Estimated by a model fitted to DFT

| formula | space group | system | method | result |
|---|---|---|---|---|
| GaAs | - | F_As-V_As pair, q = +3, zinc-blende | estimated r2SCAN | migration enthalpy 2.38 eV |
| wurtzite GaN | - | Ge-on-Ga substitution and the Cr interstitial on neighbouring sites | ML-HSE06 | binding energy of the +4 complex -1.59 eV |
| hexagonal La2O3 | P-3m1 | Co at an interstitial site paired with Si occupying one O site at nearest-neighbour distance | ML-predicted HSE06 | pair binding energy (Si_O(+2) + Co_i(+1) → Si_O–Co_i(+3)) 0.64 eV |
| wurtzite ZnO | - | nearest-neighbour pair of interstitial N and the N-on-O substitution | surrogate HSE06 | pair binding energy at total charge +2 2.23 eV |